Estimated by a model fitted to DFT

* Rh(110)/Ni<sub>3</sub>P(100) interface: ML-estimated r²SCAN+rVV10 ideal work of separation 4.41 J m⁻²
* BAs(111)B/BeS(111)B interface: ML-estimated r²SCAN+rVV10 ideal work of separation 1.66 J m⁻²
* Fm-3m Al(111) on I4/mmm Hf3Te2(001): ML-estimated r²SCAN+rVV10 ideal work of separation 0.42 J m⁻²
* rhombohedral BaTiO<sub>3</sub>(11-20)/BaO(100) interface: ML-estimated r²SCAN+rVV10 ideal work of separation 0.55 J m⁻²